Estimates, from a fitted model

# ML-estimated highest optical phonon frequency [cm⁻¹]
Sm0.51Bi0.49TiFePbO6 730
Sn2Be3S6 600
WMnBa2S6 460
Fe3Cl2O8 1000
Fe2SeO6 870
CsHf2H9 1700
ZnTa2Sr3O9 840
rhombohedral Cu3TeClO3 (space group R3m) 630
NbP2 450
VBr2O (space group C2) 730
ErHfO3 670
Na3NO4 1200
La2Li0.57Cu0.43O4 660
PbFe0.95Nb0.05O3 630
ScSBr 360
FeKAs 290
YRb6B3S9 1000
LiPtC2 1900
CdCS3 1100
rhombohedral FeSbO2 (space group R-3m) 610
NdZrO4 740
Fe2Zn3K3Cl15 350
BSe2Br 790
ZnC2O2 1900
Be2Er2CO7 1500
Ce0.99Mn7.01O12 640
Al2Ca9O12 590
CoIn2O4 640
MgScS4Fe 390
MoMnCa2O6 760
BaTa2RuO8 910
NdSb3O9 850